Rough figures, taken from calculations and perturbed at random

{"formula": "zinc-blende GaAs", "sg": "F-43m", "case": "nearest-neighbor pair of oxygen replacing an arsenic atom and boron substituting for gallium", "xc": "approximate HSE06", "remark": "B_Ga–O_As(-3) has rearranged away from the named sites; the host may rearrange around O_As(-1)", "stabilization energy of the pair in B_Ga(0) + O_As(-1) + 2 e⁻ → B_Ga–O_As(-3) [eV]": 1.34}
{"formula": "zinc-blende ZnS", "case": "V_Zn-V_Zn pair", "xc": "approximate HSE06", "remark": "v_Zn–v_Zn(0) can rearrange into a lower defect; v_Zn–v_Zn can rearrange into a lower defect", "E_B (neutral) [eV]": 1.48}